Predictions of a model fitted to DFT for known or invented materials

Q: What does ML-PBEsol+U give for monoclinic As1 Cu8 Ga7 O16 [C2/m] (remark: without LO-TO splitting)?
A: The highest optical phonon frequency at Γ is 714 1/cm.

Task: estimate the ML-DFT-r2SCAN result for monoclinic Cl3 Li1 Sr1 [C2] (remark: without LO-TO splitting).
Answer: highest optical phonon frequency at Γ 332 1/cm

Q: What does ML-r2SCAN+rVV10 give for C4H6FN3Zn [I-42d] (remark: without LO-TO splitting)?
A: The highest optical phonon frequency at Γ is 3206 1/cm.

Task: estimate the ML-r2SCAN+U result for MgMn2Al4ZnO12 [R3] (remark: without LO-TO splitting).
Answer: highest optical phonon frequency at Γ 747 1/cm

Q: What does ML-r2SCAN+rVV10 give for Tl6BSb2SO6 [P-1] (remark: without LO-TO splitting)?
A: The highest optical phonon frequency at Γ is 1351 1/cm.

Task: estimate the ML-r2SCAN+U result for Ni3Sb2O8 [P1] (remark: without LO-TO splitting).
Answer: highest optical phonon frequency at Γ 737 1/cm

Q: What does ML-r2SCAN+U give for triclinic Ni1 O10 U3 [P1̄] (remark: without LO-TO splitting)?
A: The highest optical phonon frequency at Γ is 834 1/cm.

Task: estimate the ML-r2SCAN+rVV10 result for monoclinic ordered Mg₀.₅Zn₁.₅In₂Se₄O [P2₁] (remark: without LO-TO splitting).
Answer: highest optical phonon frequency at Γ 594 1/cm